Formula & Symmetry & Functional & Remark & Result \\
\hline
Eu2Te5 & Cmcm & ML-r2SCAN+rVV10 & - & plasma frequency 4.4 eV \\
InSi$_{5}$ & P$\bar{3}$m1, No. 164 & ML-DFT (r2SCAN) & - & shear modulus 42 GPa \\
TiZn$_{3}$/O-terminated diamond(111) stack & - & ML-r2SCAN with HSE06 band edges & this method failed a lab check & electron barrier 3.4 eV \\
CaFePF & P4/nmm, No. 129 & ML-DFT (r2SCAN) & - & bulk modulus 79 GPa \\